Surrogate-model predictions

formula; space group; system; method; remark; (+/3+) CTL above the VBM [eV]
polar orthorhombic hafnium(IV) oxide; Pca2_1, no. 29; As–Zr complex (As_O–Zr_Hf); ML-estimated hybrid DFT (HSE06); shallow levels aren't counted; 2.12